A fitted model's guesses for materials that may not exist:

interface between Rh(001) and CdF2(111) (fluorite type) / ML-r2SCAN+rVV10 (remark: this method failed a lab check) / interfacial work of separation 0.98 J/m^2
La5Ti3O7Se6 (Pmmn, No. 59) / ML-HSE06 / predicted energy gap 0.94 eV
La7Mg8ZrAg4 (I4/mmm, No. 139) / ML-r2SCAN / bulk modulus B_0 42.4 GPa
Ga2GeS4 (C2/m) / ML-r2SCAN / ε_∞ 9.9
La4CO2S (P2/m), O migration by the interstitial mechanism, path: the easiest / ML-r2SCAN on a learned potential's paths / migration energy ΔE_m 0.99 eV
cubic InP(100) grown on cubic NaBr(100) / ML-r2SCAN+rVV10 with HSE06 band edges / valence band offset (InP relative to NaBr) 2.48 eV
V5Si3 deposited on CdZnTe2(001) / ML-r2SCAN / interfacial energy 1.57 J/m^2
Ti3Te4Cl2 (C2/m, No. 12) / ML-PBEsol / shear modulus 16.4 GPa
TaAs (I41md), neutral Ta vacancy, Ta-rich / ML-r2SCAN / E_form 3.17 eV
amorphous Ni57Nb28Mg8Zr7 oxide / ML-r2SCAN+rVV10 (remark: a learned potential made the glass) / ΔE_f -2.39 eV per atom
In(101) on TiN(110) (rock salt structure) / ML-r2SCAN+rVV10 (remark: this method failed a lab check) / interfacial work of separation 1.99 J/m^2
Mg6WO8 (Fm-3m, No. 225) / ML-r2SCAN / ε_∞ 3.53
carbon (P6_3/mmc, No. 194), dilute Fe impurity / ML-r2SCAN+rVV10 / enthalpy of dissolution of the solute from its elemental form 5.31 eV
Ba3GaPt (R3), (10-11) surface / ML-r2SCAN+rVV10 / vacuum work function 2.33 eV
melt-quenched amorphous Sb50As25Te16Ge9 / ML-r2SCAN+rVV10 (remark: a learned potential made the glass) / material density 5.84 g/cc
Na3Li5Cl8 (R-3m, No. 166) / ML-r2SCAN / electron effective mass m* 0.44 m_0
CuBeCrO4 (Cmcm, No. 63), (100) slab, from the bulk band edges / ML-r2SCAN / IP 5.82 eV
Y(0001) on YSi(010) (CrB structure) / ML-r2SCAN+rVV10 (remark: this method failed a lab check) / interfacial work of separation 1.99 J/m^2
HoRuGa3 (Pm-3m, No. 221), neutral missing holmium atom (V_Ho), in the holmium-rich limit / ML-r2SCAN / E_form 3.31 eV
Zr2In2Cu (Immm) / ML-r2SCAN / shear modulus 48.7 GPa
amorphous Si41B37Cu22 oxynitride with 48% N / ML-r2SCAN+rVV10 (remark: a learned potential made the glass) / ΔE_f -1.65 eV per atom
N34H22S4 (C2/m, No. 12) / ML-r2SCAN+rVV10 / valence-band hole effective mass 10.0 m_0
Zn3Fe4Ni2SeO10 (C2/c, No. 15), manganese-for-nickel substitution (Mn_Ni) / ML-HSE06 (remark: further charges may be stable) / transition level ε(0/1−) measured from the VBM 2.34 eV
melt-quenched amorphous Y2O3-HfO2 (47.3 mol% HfO2, balance Y2O3) / ML-r2SCAN+rVV10 (remark: a learned potential made the glass) / elastic modulus 122 GPa
C15 MgCu2(111) grown on fcc Ni(100) / ML-r2SCAN+rVV10 (remark: this method failed a lab check) / interfacial work of separation 3.99 J/m^2
Ni2P2O7 (P21/c) / ML-HSE06 / ε_∞ 3.07
AlN/In0.25Al0.375Ga0.375N on GaN(0001) / ML-HSE06+SOC (remark: this method failed a lab check) / conduction band offset (In0.25Al0.375Ga0.375N relative to AlN) -1.58 eV
Ac2NCl3 (Ibam, No. 72) / ML-r2SCAN+rVV10 / electron effective mass m* 0.60 m_0
amorphous Ga80Hf20 oxide / ML-r2SCAN with HSE06's shift (remark: a learned potential made the glass; this method failed a lab check) / predicted Tauc gap 3.96 eV
cubic BAs(111)B grown on hexagonal WS2(0001) / ML-r2SCAN+rVV10 with HSE06 band edges / valence band offset (BAs relative to WS2) 0.32 eV
Mn2(AsO4)F (C222_1, No. 20) / ML-HSE06 / predicted energy gap 3.48 eV
Ca2HfS4 (I4/mmm) / ML-G0W0 with spin-orbit coupling / predicted energy gap 1.74 eV